These calculated values have been blurred a little, so none is exact.

We consider Pa-3 PtP2(100) on Pnma LaYO3(100), for which the approximate r2SCAN+rVV10 with HSE06 band edges conduction offset (film less substrate) is about -2.2 eV.
Density functional theory with approximate r2SCAN puts the shift of the band offsets (GaAs less Ge) for C in place of Ge at the interface of GaAs on Ge(001) (1.55×10¹⁴ per cm²) at about 0.07 eV.
Checked the approximate HSE06 segregation energy (from the interior of In0.5Al0.5As) for Mg substituting for Al, Ga or In at the In₀.₅Al₀.₅As/In₀.₅Ga₀.₅As(001) interface (1.44×10¹⁴ cm⁻²) and got about -0.1 eV.
For a Σ3(111) grain boundary in W with B in hole 1, the segregation energy per defect expected from approximate r2SCAN (Ansatz, on a learned potential's structure, coarse mesh) is -2.86 eV.
At the approximate HSE06 level, the partition energy (inside AlN less inside GaN) for Al- or Ga-site Be at the AlN-on-GaN(0001) interface (2.85×10¹⁴ cm⁻²) is about -0.05 eV.
For the interface of β-Al₀.₅Ga₁.₅O₃ with β-Al₁.₂₅Ga₀.₇₅O₃ grown on β-Al₀.₇₅Ga₁.₂₅O₃(001) (remark: this method failed a lab check: barrier for holes), approximate dielectric-dependent hybrid+SOC gives the hole barrier from the first layer into the second as about 0.06 eV.
For a system consisting of a bilayer with HfNCl on top of TeO₂, the approximate r2SCAN+rVV10 with HSE06 band edges electron barrier from the lower sheet into the upper is -1.0 eV.
With exchange and correlation described by approximate r2SCAN with HSE06 band edges, the hole barrier for the Cr₃Si/AlN (0001̄) interface (remark: this method failed its lab check) is 3.12 eV.
Note that the approximate r2SCAN+rVV10 with HSE06 band edges valence offset (film less substrate) for Pnma P2O5(100) on F-43m ZnSe(110) is -5.12 eV.
